Approximate values: calculated results with some random noise added.

Next is tantalum-vacancy-assisted migration of tantalum-site gold in bcc elemental tantalum (Im3̄m), where approximate DFT-r2SCAN puts the E_b(sol–vac) (attraction positive) at 0.29 eV.
With exchange and correlation described by approximate DFT-r2SCAN, the E_b(sol–vac) (attraction positive) for gold-vacancy-assisted migration of gold-site vanadium in Au (gold) is about 0.1 eV.
Approximate DFT-r2SCAN puts the E_b(sol–vac) (attraction positive) for aluminum-vacancy-assisted migration of aluminum-site platinum in Al (aluminium) at about 0.15 eV.
Result for rhodium-vacancy-assisted migration of rhodium-site nickel in Rh (elemental rhodium), approximate DFT-r2SCAN level, E_b(sol–vac) (attraction positive): 0.02 eV.
The approximate DFT-r2SCAN data give the E_b(sol–vac) (attraction positive) for copper-vacancy-assisted migration of copper-site niobium in Cu (copper) as about 0.1 eV.
Evaluating the E_b(sol–vac) (attraction positive) for niobium-vacancy-assisted migration of niobium-site gallium in Nb (columbium) with approximate DFT-r2SCAN gives about 0.38 eV.
According to approximate DFT-r2SCAN, the E_b(sol–vac) (attraction positive) for tantalum-vacancy-assisted migration of tantalum-site aluminum in bcc elemental tantalum (Im3̄m) equals 0.5 eV.
Modelling nickel-vacancy-assisted migration of nickel-site palladium in Ni (nickel) with approximate DFT-r2SCAN, one finds that the E_b(sol–vac) (attraction positive) is about 0.2 eV.
The E_b(sol–vac) (attraction positive) obtained with approximate DFT-r2SCAN for niobium-vacancy-assisted migration of niobium-site gold in Nb (columbium) is 0.3 eV.
For the E_b(sol–vac) (attraction positive) for gold-vacancy-assisted migration of gold-site vanadium in Au (gold), the approximate DFT-r2SCAN value is 0.0 eV.
